intermetallic MgZr₄Fe₅ [P4/mmm, no. 123], (001) face by an ML model of the study of adsorption in HSE06 (starting from r2SCAN+rVV10's structures) -> E_ad of O using HSE06 -2.0 eV
intermetallic Au₈Al [I4/mmm, no. 139], (001) face by ML-RPBE -> RPBE-calculated hydrogen adsorption energy ΔE_H* 0.3 eV
LiAlCo₃Ge₄C₂ [R3m, no. 160], (123̄2) face by ML-r²SCAN -> r2SCAN E_ad(OH) -1.2 eV
intermetallic Zr₄Ti₃Co₂ [C2/m, no. 12], (401̄) face by ML-RPBE -> RPBE-calculated oxygen adsorption energy ΔE_O* -3.1 eV
Ba₄SrCl₁₀ (barium strontium chloride) [I4/m, no. 87], (110) face by an ML model of the study of adsorption in HSE06+D4 (starting from r2SCAN+rVV10's structures) -> HSE06-D4 adsorption energy of CO -0.2 eV
AuSb (gold antimonide) [P6₃/mmc, no. 194], (112̄4) face by an ML model of the study of adsorption in HSE06+D4 (starting from r2SCAN's structures) -> HSE06-D4 adsorption energy of CO -0.3 eV
Ni30OsSi9 [Cm], (211) surface by ML-r²SCAN -> S adsorption energy (r2SCAN) -2.3 eV
Co₁₀Ni₃B₃₀ (cobalt nickel boride) [R3̄m, no. 166], (0001) face by ML-RPBE -> ΔE_ads(OH) at the RPBE level -0.2 eV